{"compound": "amorphous Al64Si31Sc5 oxide", "method": "ML-DFT (r2SCAN)", "remark": "a learned potential made the glass", "predicted gap with tail states [eV]": 4.37}